Machine-learning estimates, not calculations

Compound & Theory & Remark & Work of separation [J/m²] \\
\hline
tetragonal Hf$_2$Ge(101)/hexagonal TaSi$_2$(0001) junction & estimated r2SCAN+rVV10 & - & 3.51 \\
tetragonal TaP(001)/hexagonal YB$_2$(10$\bar{1}$0) junction & estimated r2SCAN+rVV10 & - & 6.56 \\
trigonal Ge$_2$Sb$_2$Te$_5$(0001)/cubic PbSe(100) junction & estimated r2SCAN+rVV10 & - & 0.28 \\
tetragonal Mo$_2$N(001)/tetragonal Sr$_2$Nb$_5$O$_9$(001) junction & estimated r2SCAN+rVV10 & - & 2.91 \\
Cmcm ZrGe2(010) on P-6m2 MoC(10-10) & estimated r2SCAN+rVV10 & - & 3.64 \\
cubic ZnSe(110)/orthorhombic CoAsS(010) junction & estimated r2SCAN+rVV10 & - & 0.67 \\
interface between NiAl(110) and SiO$_2$(110) (rutile type) & estimated r2SCAN+rVV10 & this method failed a lab check: a work of adhesion's change between two substrates & 0.78 \\
cubic Ir(110)/cubic ZrRu(111) junction & estimated r2SCAN+rVV10 & - & 5.59 \\